Calculated results with some random noise added

approximate HSE gives a defect pair of a W dopant on a Hf site and a native O interstitial in m-hafnium dioxide (remark: W_Hf–O_i(-2) is lower with its parts further apart) a (-/2-) thermodynamic transition level above the valence band edge of 4.44 eV.

approximate HSE gives a defect pair of a F dopant on a C site and a vanadium dopant on a Si site in 4H-silicon carbide (remark: F_C–vanadium_Si(+4) may not be converged) a (4+/3+) thermodynamic transition level above the valence band edge of 0.52 eV.

approximate HSE gives a defect pair of a Hf dopant on an Al site and a native N interstitial in aluminum nitride a binding energy E_b ((Hf_Al–N_i)^2+ formed from Hf_Al^+ + N_i^+, positive means attraction) of -0.77 eV.